Surrogate-model predictions

a cubic LaNi2(111)/CsCl-type HoHg(111) junction was studied in ML-predicted r2SCAN+rVV10, where its ideal work of separation (W_sep) equals 2.78 J/m^2. a tetragonal Mo3B2(201)/rock-salt MgO(100) junction was studied in ML-predicted r2SCAN+rVV10 (remark: this method failed a lab check: work of separation), where its ideal work of separation (W_sep) equals 0.88 J/m^2. Within ML-predicted r2SCAN+rVV10, a hexagonal Ta4AlC3(0001)/hexagonal Y5Ge3(0001) junction is found to have an ideal work of separation (W_sep) of 3.29 J/m^2. an orthorhombic AlTaO4(010)/monoclinic BiO2(001) junction was studied in ML-predicted r2SCAN+rVV10, where its ideal work of separation (W_sep) equals 1.15 J/m^2. a bcc Ta(100)/orthorhombic Pb3O4(100) junction was studied in ML-predicted r2SCAN+rVV10 (remark: this method failed a lab check: work of separation), where its ideal work of separation (W_sep) equals 4.29 J/m^2. La(111) on ScN(001) (rock salt structure) was studied in ML-predicted r2SCAN+rVV10 (remark: this method failed its lab check), where its separation work equals 1.52 J/m^2. Within ML-predicted r2SCAN+rVV10, Fm-3m NbN(100) on I-42m Cu2HgSiTe4(001) (remark: this method failed a lab check: work of separation) is found to have an ideal work of separation (W_sep) of 1.05 J/m^2. Within ML-predicted r2SCAN+rVV10, Fm-3m Th(111) on Pm-3m PrB6(111) is found to have an ideal work of separation (W_sep) of 2.44 J/m^2. F-43m CdSe(111)A on I4/mmm La2O2Te(102) was studied in ML-predicted r2SCAN+rVV10, where its ideal work of separation (W_sep) equals 0.65 J/m^2. a TiSi2(001) (Cmcm)/hexagonal LaCu2(10-11) junction was studied in ML-predicted r2SCAN+rVV10, where its ideal work of separation (W_sep) equals 2.67 J/m^2. P-6m2 WN(0001) on Fm-3m Al(110) was studied in ML-predicted r2SCAN+rVV10, where its ideal work of separation (W_sep) equals 4.35 J/m^2. Within ML-predicted r2SCAN+rVV10, a 1T'-MoTe2(001)/orthorhombic ThS2(100) junction (remark: this method failed a lab check: work of separation) is found to have an ideal work of separation (W_sep) of 0.25 J/m^2. Within ML-predicted r2SCAN+rVV10, Fm-3m Yb(100) on Fm-3m LiCl(100) (remark: this method failed a lab check: work of separation) is found to have an ideal work of separation (W_sep) of 0.44 J/m^2. a cubic Li2S(110)/trigonal Si3N4(10-10) junction was studied in ML-predicted r2SCAN+rVV10, where its ideal work of separation (W_sep) equals 1.85 J/m^2. Within ML-predicted r2SCAN+rVV10, a cubic LaSb(100)/fcc Rh(111) junction is found to have an ideal work of separation (W_sep) of 2.68 J/m^2. Within ML-predicted r2SCAN+rVV10, a β′-TaRu(110)/hexagonal WN(10-12) junction is found to have an ideal work of separation (W_sep) of 4.99 J/m^2. Within ML-predicted r2SCAN+rVV10, Ni(001) bonded to fluorite-type SrF2(110) (remark: this method failed a lab check: a work of adhesion's change between two substrates) is found to have a separation work of 0.62 J/m^2. Pm-3m CuAu3(111) on R3m MoS2(0001) was studied in ML-predicted r2SCAN+rVV10 (remark: this method failed a lab check: work of separation), where its ideal work of separation (W_sep) equals 0.59 J/m^2. Within ML-predicted r2SCAN+rVV10, a cubic Sc4C3(110)/c-BN(110) junction is found to have an ideal work of separation (W_sep) of 2.08 J/m^2. Within ML-predicted r2SCAN+rVV10, an orthorhombic LiC(101)/cubic LiBr(100) junction is found to have an ideal work of separation (W_sep) of 0.38 J/m^2. Within ML-predicted r2SCAN+rVV10, P21/c TlAsS2(001) on Fm-3m CrN(100) is found to have an ideal work of separation (W_sep) of 0.8 J/m^2. Pca21 CoAsS(010) on I4/mcm AgAuF4(100) was studied in ML-predicted r2SCAN+rVV10, where its ideal work of separation (W_sep) equals 0.85 J/m^2. Within ML-predicted r2SCAN+rVV10, a cubic KBr(100)/tetragonal Sr4As2O(101) junction is found to have an ideal work of separation (W_sep) of 0.45 J/m^2. a fcc Rh(100)/fcc Al(110) junction was studied in ML-predicted r2SCAN+rVV10, where its ideal work of separation (W_sep) equals 5.61 J/m^2. Within ML-predicted r2SCAN+rVV10, a β-W(110)/cubic Nb3Ge(100) junction is found to have an ideal work of separation (W_sep) of 5.2 J/m^2. Within ML-predicted r2SCAN+rVV10, a bcc Mo(111)/δ-Ni2Si(100) junction is found to have an ideal work of separation (W_sep) of 4.75 J/m^2. Within ML-predicted r2SCAN+rVV10, La(001) on Ta-ended Ta2N(0001) (ε-Fe2N structure) (remark: this method has passed no lab check, and failed one on pairs that react) is found to have a separation work of 2.96 J/m^2. Within ML-predicted r2SCAN+rVV10, P-3m1 Cs2PtC2(10-10) on P-3m1 Sm2O2S(01-11) is found to have an ideal work of separation (W_sep) of 0.22 J/m^2. Within ML-predicted r2SCAN+rVV10, a tetragonal Zr5Te4(110)/cubic SrS(100) junction (remark: this method failed a lab check: work of separation) is found to have an ideal work of separation (W_sep) of 0.49 J/m^2. an α-Ti3AlC2(0001)/monoclinic In6S7(100) junction was studied in ML-predicted r2SCAN+rVV10 (remark: this method failed a lab check: work of separation), where its ideal work of separation (W_sep) equals 3.19 J/m^2. Within ML-predicted r2SCAN+rVV10, a tetragonal Sr2Nb5O9(001)/fcc Pt(110) junction is found to have an ideal work of separation (W_sep) of 2.66 J/m^2. Within ML-predicted r2SCAN+rVV10, a tetragonal PdHg(110)/half-Heusler YNiSb(110) junction (remark: this method failed a lab check: work of separation) is found to have an ideal work of separation (W_sep) of 2.05 J/m^2.